Estimates for ideal, clean interfaces

ferroelectric orthorhombic ZrO$_2$ (110)/In$_2$O$_3$ (110) interface by surrogate r²SCAN+rVV10 -> work of separation 2.98 J m⁻²
Zr$_2$Si (101)/WSi$_2$ (101) interface by surrogate r²SCAN+rVV10 -> work of separation 3.75 J m⁻²
Ra (110)/TiSi (001) interface by surrogate r²SCAN+rVV10 -> work of separation 1.36 J m⁻²
R-3m Bi(01-12) on C2/c GdNbO4(010) by surrogate r²SCAN+rVV10 (remark: this method failed a lab check: work of separation) -> work of separation 0.33 J m⁻²
MoC (10$\bar{1}$0)/YCu$_5$ (10$\bar{1}$0) interface by surrogate r²SCAN+rVV10 -> work of separation 3.79 J m⁻²
P4/mmm FeNi(101) on P63/mmc Ti(0001) by surrogate r²SCAN+rVV10 -> work of separation 4.79 J m⁻²
MgF$_2$ (100)/SiC (100) (F$\bar{4}$3m) interface by surrogate r²SCAN+rVV10 -> work of separation 0.77 J m⁻²
ZrRh$_3$ (111)/NaBiO$_3$ (0001) interface by surrogate r²SCAN+rVV10 (remark: this method failed a lab check: work of separation) -> work of separation 4.32 J m⁻²
Sb (0001) on AlN (10$\bar{1}$0) by surrogate r²SCAN+rVV10 (remark: this method failed its lab check) -> work of separation 0.7 J m⁻²
Mo$_3$Ge (100)/cubic GeTe (100) interface by surrogate r²SCAN+rVV10 (remark: this method failed a lab check: work of separation) -> work of separation 2.83 J m⁻²
Ag$_3$Sn (001)/Mo$_2$C (111) interface by surrogate r²SCAN+rVV10 -> work of separation 2.79 J m⁻²
HfSiS (001)/Ag$_3$Sn (001) interface by surrogate r²SCAN+rVV10 -> work of separation 0.56 J m⁻²
Fm-3m TaC(100) on P212121 BeO2H2(001) by surrogate r²SCAN+rVV10 (remark: this method failed a lab check: work of separation) -> work of separation 0.85 J m⁻²
Ni (110)/LaAsTe (101) interface by surrogate r²SCAN+rVV10 (remark: this method failed a lab check: work of separation) -> work of separation 2 J m⁻²
NbIr (110)/Ba$_3$P$_4$ (010) interface by surrogate r²SCAN+rVV10 (remark: this method failed a lab check: work of separation) -> work of separation 2.27 J m⁻²
LaSn$_3$ (110)/Ge (100) interface by surrogate r²SCAN+rVV10 (remark: this method failed a lab check: work of separation) -> work of separation 1.57 J m⁻²
Pd$_3$S (111)/TiH$_2$ (101) interface by surrogate r²SCAN+rVV10 -> work of separation 2.56 J m⁻²
PaN (111)/Pt (111) interface by surrogate r²SCAN+rVV10 -> work of separation 6 J m⁻²
CoGe$_2$ (111)/Sn (110) interface by surrogate r²SCAN+rVV10 -> work of separation 1.6 J m⁻²
ScNi$_2$ (100)/Al (111) interface by surrogate r²SCAN+rVV10 -> work of separation 3.83 J m⁻²
TlBr (110)/Mg$_2$Ge (111) interface by surrogate r²SCAN+rVV10 -> work of separation 0.63 J m⁻²
Pt$_2$Si (101)/V$_3$Sn (100) interface by surrogate r²SCAN+rVV10 -> work of separation 3.37 J m⁻²
TiGa$_3$ (112)/B$_6$P (10$\bar{1}$1) interface by surrogate r²SCAN+rVV10 (remark: this method failed a lab check: work of separation) -> work of separation 2.89 J m⁻²
WTe2 (001) [Pmn2_1]/Rb2PtCl6 (110) [Fm-3m] by surrogate r²SCAN+rVV10 (remark: this method failed a lab check: work of separation) -> work of separation 0.2 J m⁻²
ScTaO$_4$ (110)/InAs (110) interface by surrogate r²SCAN+rVV10 -> work of separation 0.5 J m⁻²
Zr (0001) on ScN (001) by surrogate r²SCAN+rVV10 (remark: this method failed its lab check) -> work of separation 2.27 J m⁻²
TaB$_2$ (10$\bar{1}$2)/AgAlSe$_2$ (101) interface by surrogate r²SCAN+rVV10 (remark: this method failed a lab check: work of separation) -> work of separation 2.15 J m⁻²
Ga (111)/Rh (100) interface by surrogate r²SCAN+rVV10 -> work of separation 4.52 J m⁻²
Ni$_3$Se$_2$ (01$\bar{1}$2)/Bi$_2$Se$_3$ (0001) interface by surrogate r²SCAN+rVV10 (remark: this method failed a lab check: work of separation) -> work of separation 0.23 J m⁻²
Ni$_3$Si (111)/ScB$_2$ (10$\bar{1}$1) interface by surrogate r²SCAN+rVV10 -> work of separation 3.64 J m⁻²
Zr$_5$Al$_3$C (10$\bar{1}$0)/Rb$_2$Se (110) interface by surrogate r²SCAN+rVV10 (remark: this method failed a lab check: work of separation) -> work of separation 0.95 J m⁻²
Au (001) on KBr (110) by surrogate r²SCAN+rVV10 (remark: this method failed a lab check: a work of adhesion's change between two substrates) -> work of separation 0.49 J m⁻²